Estimated by a model fitted to DFT

theta-Al2O3, substitutional Ag on the Al site as a nearest neighbour of the F_i defect; surrogate HSE06 (remark: shallow levels aren't counted); +1/0 level relative to the VBM 0.44 eV
4H-SiC (P63mc), complex of a single Sn atom replacing C and the W_C substitutional defect at nearest-neighbour separation; estimated HSE06 (remark: shallow levels aren't counted); transition level for +3/+2 relative to the VBM 0.04 eV
zinc-blende GaAs (F-43m), F on the As site paired with Se replacing an As atom; estimated HSE06 (remark: shallow levels aren't counted); +1/-1 level, VBM-referenced 1.03 eV
polar orthorhombic HfO2, nearest-neighbour pair of the Y-on-Hf substitution and substitutional Li on the Hf site; estimated HSE06 (remark: shallow levels aren't counted); transition level above valence band (+1/0) 0.64 eV
diamond cubic Si (Fd-3m), 1NN complex of Ag occupying one Si site with interstitial F; ML-HSE06 (remark: shallow levels aren't counted); transition level above valence band (0/-1) 0.84 eV
hexagonal La2O3, As_O-N_O pair; ML-HSE06 (remark: shallow levels aren't counted); ε(+1/0) referenced to the valence band edge 2.67 eV
rutile SnO2, Cu at a Sn site next to Y in place of one Sn atom; ML-estimated HSE06 (remark: shallow levels aren't counted); thermodynamic -2/-3 level above the valence band 2.17 eV
cubic BN, interstitial Fe atom adjacent to substitutional Ni on the B site; ML-estimated HSE06 (remark: shallow levels aren't counted); thermodynamic +1/0 level above the valence band 2.15 eV
α-quartz SiO2, Be_Si-Fe_Si pair; ML-HSE06 (remark: shallow levels aren't counted); E(-1/-2) − E_VBM 3.34 eV
MgO (Fm-3m), Sb atom occupying a Mg site next to a Ti atom occupying a Mg site; ML-estimated HSE06 (remark: shallow levels aren't counted); thermodynamic -1/-2 level above the valence band 6.54 eV
Hf0.5Zr0.5O2 in hafnia's polar orthorhombic form, with Hf and Zr in alternate (001) planes, Ta on Zr's site next to Zn on Hf's site; surrogate HSE06 (remark: shallow levels aren't counted); transition level for +1/0 relative to the VBM 0.93 eV
wurtzite GaN, chlorine atom occupying a nitrogen site next to the nitrogen vacancy; surrogate HSE06 (remark: shallow levels aren't counted); transition level for +2/+1 relative to the VBM 2.24 eV
rutile TiO2, F_O-La_Ti complex; ML-HSE06 (remark: shallow levels aren't counted); +1/0 thermodynamic level (from VBM) 0.45 eV
wurtzite AlN, empty Al lattice site next to Li at a site normally held by Al; ML-HSE06 (remark: shallow levels aren't counted); E(+1/0) − E_VBM 1.09 eV
alpha-CaF2, substitutional O on the F site next to Sc at a site normally held by Ca; estimated HSE06 (remark: shallow levels aren't counted); -1/-2 level relative to the VBM 9.19 eV
zinc-blende ZnSe, nearest-neighbour configuration of one Mo atom in place of a host Zn atom and Cu substituting for Zn; ML-predicted HSE06 (remark: shallow levels aren't counted); transition level above valence band (+1/0) 0.95 eV